Neural-network predictions for real and hypothetical materials

Compound; Space group; Functional; Result
CsAg3TiSe4; P2; ML-r2SCAN; predicted electronic band gap 1.50 eV
Na₄BaP₂ (0001) surface; R3̄m, No. 166; ML-r2SCAN; valence band maximum below the vacuum level 2.67 eV
MgMn₃CrO₈; P1, No. 1; ML-r²SCAN+U; predicted electronic band gap 0.94 eV
ScTh₆N₈ (100) surface; Fm3̄m, No. 225; ML-r2SCAN; r²SCAN ΔE_ads(S) -2.54 eV